Crystal, Symmetry, Case, Theory, Migration barrier [eV]
MgInVS4, Imma, "V migration by the vacancy mechanism, charge: 2, path: the easiest", ML-r2SCAN+rVV10 on a learned potential's paths, 1.00
NiInGe, Pbcm, "Ge migration by the vacancy mechanism, path: the easiest", ML-r2SCAN on a learned potential's paths, 1.01